# Approximate values from a learned model for real and hypothetical materials (not calculations)

Within ML-r2SCAN, CaRu4Sb3 in P4/mmm, No. 123 is found to have a cohesion energy of 4.57 eV atom⁻¹.